{"formula": "Ca2SnSrTe4", "sg": "Pmm2", "case": "(010) facet", "xc": "ML-r2SCAN", "ionization potential [eV]": 4.4}
{"formula": "CdO8V2Zr", "sg": "I-4m2", "case": "oxygen vacancy", "xc": "ML-HSE06", "remark": "further charges may be stable", "transition level above valence band (+1/0) [eV]": 3.7}
{"formula": "Al2CdCu2S5", "sg": "C2221", "case": "copper antisite on the cadmium site", "xc": "an ML model of the study of a defect (r²SCAN, against HSE06's band edges)", "remark": "further charges may be stable", "defect's formation energy in mid-gap, under the growth that favours it [eV]": -0.3}
{"formula": "CeLa2NiO6", "sg": "P21/c", "case": "(010) facet, from the bulk band edges", "xc": "ML-r2SCAN", "ionization potential [eV]": 5.3}
{"formula": "FeGe3ScY2", "sg": "C2/m", "xc": "ML-r2SCAN", "predicted band gap [eV]": 0.0}
{"formula": "BaW2O6", "sg": "Cmcm", "xc": "ML-r²SCANh", "formation energy [eV/atom]": -2.6}
{"formula": "amorphous germanium-silicon-nitrogen (37 at.% Ge, 20 at.% Si and 43 at.% N, 2.783 g/cm3)", "xc": "ML-r²SCAN+rVV10", "remark": "a learned potential made the glass", "formation energy [eV/atom]": -0.5}
{"formula": "IrO13PdSe2Sr2Th", "sg": "C2/m", "xc": "ML-r2SCAN", "hole mass [m_e]": 6}